Machine-learning estimates for known or invented materials (not calculations).

Mg2Ni3Sb3Ta (Cc, monoclinic) by ML-r2SCAN+rVV10 => B0 117 GPa